Estimates, from a fitted model

Columns: ML-estimated thermal conductivity [W/(m K)]; ML-estimated hardness [GPa]
dysprosium rhodium antimonide (Dy6RhSb2) | 3.14 3.5
Cs6Bi5Br6F15 | 0.425 0.9
Na4Y2SO8 | 1.84 4.0
yttrium platinum silicide (YPtSi) | 16.0 7.2
Cs2PdS6 | 1.32 1.2
BaSnS3 | 1.02 2.2
RbTm3Ag6Se2S6 | 0.51 1.6
Y2BS | 17.6 5.9
As9BiTe6 | 0.85 1.1
TbTiSF5 | 1.88 4.1
silver selenide (AgSe) | 2.35 0.50
Zn(MoO2)2 | 7.9 8
RbC(TaO4)2 | 2.06 5.9
AsGeKS4 | 1.16 0.8
Cu2TlF5 | 1.22 2.2
Cs5FeO4 | 0.92 1.5
Ba0.06Pb0.94O1.968 | 6.2 4.6
GdOBiS2 | 1.92 2.3
cesium ytterbium fluoride (Cs2YbF5) | 1.41 2.1
cubic potassium vanadium selenide (K3VSe4) (space group I-43m, #217) | 0.85 0.9
orthorhombic MgLi2Cl2O (space group Pnma, #62) | 2.87 1.5
Na2Pd3OF12 | 1.84 2.9
vanadium phosphorus triselenide | 3.31 2.8
orthorhombic calcium palladium oxide (CaPdO3) (space group Pnma, #62) | 5.9 9